Estimates, from a fitted model

# ML-estimated thermal conductivity κ [W m⁻¹ K⁻¹]; ML-estimated Debye θ [K]; ML-estimated melting point [K]
Sm2Hf2O7 | 2.0 459 2600
RbBr0.92Cl0.08O3 | 0.9 218 640
Ca0.97Sr0.03CO3 | 1.9 491 1300
K2VO4 | 1.8 299 1100
BaH4N2 | 2.6 270 690
AsTe5 | 9 148 600
AgCuO | 2.6 160 1200
EuErS3 | 1.9 259 1700
Ta2FeS6 | 7.4 248 1400
ZnCl | 2.8 183 560
Nd3Eu4Y5Ru4O26 | 2.6 409 2000
KBiTe2 | 0.78 166 1000
ZnSnP1.68As0.32 | 3.5 339 1100
B3Co | 22 899 1800
HoSi2Ru | 11 365 1900
Cd0.8Be0.2Te | 1.8 175 1200